Approximate values from a learned model for real and hypothetical materials (not simulated directly).

ML-DFT (r2SCAN) gives Rb2Mg2W3O12 (P21/c) a conduction-band effective mass of 8.8 m₀.